Estimated by a model fitted to DFT

Formula & Symmetry & Case & Functional & Remark & Result \\
\hline
B3 AlAs & - & Cl_As-F_As associate & ML-HSE06 & shallow levels aren't counted & transition level above valence band (0/-1) 2.03 eV \\
o-HfO2 & Pca21 & C_O-Be_i associate & ML-estimated HSE06 & shallow levels aren't counted & transition level above valence band (+2/0) 2.54 eV \\
baddeleyite (ZrO2) & - & Nb_Zr-C_i associate & estimated HSE06 & shallow levels aren't counted & transition level above valence band (-1/-2) 4.44 eV \\
rhombohedral perovskite LaAlO3 & - & C_La-Zr_Al associate & ML-predicted HSE06 & shallow levels aren't counted & transition level above valence band (-2/-3) 4.7 eV \\
beta-Ga2O3 & - & Cr_i-O_i associate & surrogate HSE06 & shallow levels aren't counted & transition level above valence band (+2/+1) 2.01 eV \\
2H-MoS2 & P63/mmc & F_S-Ga_Mo associate & estimated HSE06 & shallow levels aren't counted & transition level above valence band (0/-1) 0.23 eV \\
ZrSiO4 & I41/amd & Mg on Si's site next to Sb on Zr's site & surrogate HSE06 & shallow levels aren't counted & transition level above valence band (-1/-3) 4.94 eV \\
alpha-quartz SiO2 & P3221 & Li_Si-S_O associate & ML-HSE06 & shallow levels aren't counted & transition level above valence band (+1/0) 2.75 eV \\
α-Al2O3 & - & Br_O-Se_O associate & surrogate HSE06 & shallow levels aren't counted & transition level above valence band (+3/+2) 1.09 eV \\
hexagonal GaN & - & Mo_Ga-Se_N associate & surrogate HSE06 & shallow levels aren't counted & transition level above valence band (+1/0) 3.07 eV \\
bixbyite In2O3 & - & Ni_In-O_i associate & estimated HSE06 & shallow levels aren't counted & transition level above valence band (+1/0) 1.28 eV \\
α-quartz GeO2 & - & S_O-H_i associate & ML-predicted HSE06 & shallow levels aren't counted & transition level above valence band (+3/+1) 0.77 eV \\